TiN(001) on TiAl-ended Ti3AlN(001) (antiperovskite structure) was studied in ML-r2SCAN+rVV10, where its interlayer distance at the interface equals 2.14 angstrom. Pd₂AgV₁₈Ca₃ in R-3m was studied in ML-DFT-r2SCAN, where its lowest-energy plasmon equals 10.9 eV. Within ML-DFT-r2SCAN, Ni4OsGa5 in P4/mmm is found to have an interband part of Im ε(ω) at a photon energy of 2 eV of 12.7. Rh₂HgCa in P4/mmm was studied in ML-DFT-r2SCAN, where its maximum Drude plasma frequency equals 5.27 eV. BeLuKF₆ in Amm2 was studied in ML-r2SCAN shifted to the HSE06 gap, where its direct-transition absorption onset at α = 1 × 10⁴ cm⁻¹ equals 9.58 eV. Within ML-DFT-r2SCAN, CaAl2Si2 in Pnma is found to have a spectral reflectance R(λ) at 633 nm of 49.6 %. Within ML-DFT-r2SCAN, Zn₁₀In₂Si₃Sn in Immm is found to have an interband part of Im ε(ω) at a photon energy of 2 eV of 29.5. C₆H₂₁Br₃N₂ in P2₁ was studied in ML-r2SCAN + SOC, where its energy separation of the spin-split valence bands equals 12.88 meV. Within ML-DFT-r2SCAN, Co5Al2GePt2 in P4/mbm is found to have a volume of 12.3 A^3/atom. TiNb3C4 in Pm-3n was studied in ML-DFT-r2SCAN, where its vl equals 9.14 km s⁻¹. ZrRh5Sb in P4/mmm was studied in ML-DFT-r2SCAN, where its universal anisotropy index (5G_V/GR + KV/KR − 6) equals 0.43. Within ML-DFT-r2SCAN, Ni₂YCaPo₄ in P2/m is found to have a D_calc of 8.18 g/cc.